Properties predicted by machine learning for known or invented materials (not first-principles results)

* Cu5Hf2Nb2O20Pd6 (Pnnm), absolute temperature 300 K: ML-r²SCAN+U isotopically pure lattice thermal conductivity 6.4 W/(m K)
* monoclinic Zn3Mo2O9(001) deposited on tetragonal WO3(001): ML-r²SCAN+rVV10 (remark: this method failed a lab check) work of separation 0.52 J/m²
* Si36Te11Se53 glass (at.%): ML-r²SCAN+D3 (remark: a learned potential made the glass) estimated gap without tail states 2.12 eV
* hafnium selenite (P21/c), (011) slab: ML-r²SCAN ionization energy 7.11 eV